Surrogate-model predictions

We ran ML-predicted r2SCAN+rVV10 on MgPd(100) (Pm-3m) on top of CrO2(101) (P42/mnm) and found that its interface separation energy is 3.02 J m⁻².

We ran ML-predicted r2SCAN+rVV10 on SrGeTeO6(11-20) (P312) on top of NdAlO3(0001) (R-3c) and found that its interface separation energy is 2.06 J m⁻².

We ran ML-predicted r2SCAN+rVV10 on Al(110) (Fm-3m) on top of SrMoO4(101) (I41/a) (remark: this method failed a lab check: work of separation) and found that its interface separation energy is 0.59 J m⁻².

We ran ML-predicted r2SCAN+rVV10 on NbGa3(001) (I4/mmm) on top of BaCu2O2(001) (I41/amd) (remark: this method failed a lab check: work of separation) and found that its interface separation energy is 1.25 J m⁻².

When CoGe2(110) (Cmce) on top of GeTe(110) (Fm-3m) is calculated with ML-predicted r2SCAN+rVV10 (remark: this method failed a lab check: work of separation), the interface separation energy is 1.45 J m⁻².

We ran ML-predicted r2SCAN+rVV10 on Ru5Si3(010) (Pbam) on top of SrWO4(001) (I41/a) (remark: this method failed a lab check: work of separation) and found that its interface separation energy is 0.92 J m⁻².

We ran ML-predicted r2SCAN+rVV10 on V3Sn(110) (Pm-3n) on top of Fe3Al2Si4(010) (Cmcm) and found that its interface separation energy is 4.9 J m⁻².

When P6/mmm AlB2(10-12) on R3c BaB2O4(11-20) is calculated with ML-predicted r2SCAN+rVV10 (remark: this method failed a lab check: work of separation), the interface separation energy is 1 J m⁻².

When P63/mmc Ru(10-11) on Pna21 MgSiN2(100) is calculated with ML-predicted r2SCAN+rVV10 (remark: this method failed a lab check: work of separation), the interface separation energy is 2.84 J m⁻².

We ran ML-predicted r2SCAN+rVV10 on ZrNi3(10-10) (P63/mmc) on top of BaO2(110) (I4/mmm) (remark: this method failed a lab check: work of separation) and found that its interface separation energy is 2.67 J m⁻².

When ZrSi2(021) (Cmcm) on top of ThNi2(0001) (P6/mmm) is calculated with ML-predicted r2SCAN+rVV10, the interface separation energy is 4.29 J m⁻².

We ran ML-predicted r2SCAN+rVV10 on Ta2B(101) (I4/mcm) on top of MnAl(001) (P4/mmm) and found that its interface separation energy is 4.58 J m⁻².

When P6/mmm CoSn(20-21) on I4/mmm TiH2(101) is calculated with ML-predicted r2SCAN+rVV10, the interface separation energy is 2.03 J m⁻².

We ran ML-predicted r2SCAN+rVV10 on Pt3Ge(112) (I4/mcm) on top of BaB2Se6(001) (Cmce) (remark: this method failed a lab check: work of separation) and found that its interface separation energy is 1.05 J m⁻².

When Mo(100) (Im-3m) on top of Ag3Sn(001) (Pmmn) is calculated with ML-predicted r2SCAN+rVV10, the interface separation energy is 3.19 J m⁻².

We ran ML-predicted r2SCAN+rVV10 on wurtzite-structured BeO(11−20) with a Fe(110) overlayer (remark: this method failed a lab check: a work of adhesion's change between two substrates) and found that its work of interfacial separation per unit area is 1.18 J m⁻².

When Ta-terminated ε-Fe2N-structured Ta2N(10−11) with a Pd(001) overlayer is calculated with ML-predicted r2SCAN+rVV10 (remark: this method has passed no lab check, and failed one on pairs that react), the work of interfacial separation per unit area is 5.33 J m⁻².

When B6As(01-12) (R-3m) on top of ZnS(110) (F-43m) is calculated with ML-predicted r2SCAN+rVV10, the interface separation energy is 1.67 J m⁻².

We ran ML-predicted r2SCAN+rVV10 on TbHg(110) (Pm-3m) on top of Pt2Si(100) (I4/mmm) and found that its interface separation energy is 2.99 J m⁻².

We ran ML-predicted r2SCAN+rVV10 on BAsO4(100) (I-4) on top of BN(0001) (P63/mmc) and found that its interface separation energy is 0.26 J m⁻².

When P63/mcm Zr5Ge3(10-10) on Pnma LaScO3(100) is calculated with ML-predicted r2SCAN+rVV10 (remark: this method failed a lab check: work of separation), the interface separation energy is 2.29 J m⁻².

We ran ML-predicted r2SCAN+rVV10 on Pm-3m RuAl(100) on Pn-3m SiC2N4(100) (remark: this method failed a lab check: work of separation) and found that its interface separation energy is 2.65 J m⁻².

When Fe2B(001) (I4/mcm) on top of TlBr(100) (Pm-3m) is calculated with ML-predicted r2SCAN+rVV10 (remark: this method failed a lab check: work of separation), the interface separation energy is 0.66 J m⁻².

When rhombohedral MoB2-structured MoB2(10−14) with a CuAu(101) overlayer is calculated with ML-predicted r2SCAN+rVV10 (remark: this method has passed no lab check, and failed one on pairs that react), the work of interfacial separation per unit area is 2.78 J m⁻².